Estimates for ideal, clean interfaces

Formula & Functional & Remark & Work of separation [J/m²] \\
\hline
cubic SrS(100)/tetragonal BaS3(100) & ML-r2SCAN+rVV10 & - & 0.44 \\
CrB-type TaB(111)/hexagonal MgB2(10-11) & ML-r2SCAN+rVV10 & - & 4.03 \\
Ce(111) deposited on RuB2(110) & ML-r2SCAN+rVV10 & this method has passed no lab check, and failed one on pairs that react & 3.76 \\
B32 LiGa(100)/orthorhombic Ba2ZnAs2(010) & ML-r2SCAN+rVV10 & this method failed a lab check: work of separation & 0.79 \\
NaCl-type KI(110)/monoclinic HfZrO4(001) [ferroelectric hafnia (100)] & ML-r2SCAN+rVV10 & - & 0.4 \\
MgCu2-type ZrW2(110)/tetragonal FePt(100) & ML-r2SCAN+rVV10 & - & 5.99 \\
Mn5Si3-type Ti5Si3(0001)/cubic Rb2SnCl6(111) & ML-r2SCAN+rVV10 & this method failed a lab check: work of separation & 1.91 \\
Fm-3m La(100) on C2/m CoGe(001) & ML-r2SCAN+rVV10 & - & 3.62 \\